* SrHfSnS5 in Pbam, (001) surface, from the bulk band edges: ML-r2SCAN meta-GGA ionization energy 6.20 eV
* 1L WSi$_2$N$_4$ in contact with Co(10$\bar{1}$0): ML-r2SCAN+rVV10 with HSE06 band edges (remark: this method failed a lab check) n-type SBH 0.54 eV